ErCl2 (P63/mmc) was studied in ML-r²SCAN+D4 (remark: 4f moments left out), where its net magnetization equals 0.000 Bohr magnetons per atom.